Machine-learning estimates for known or invented materials (not simulated directly):

ML-DFT (r2SCAN) gives Ba2Ni5Pd4 (C2/m) a resistivity at 300 K of 38.1 μΩ cm.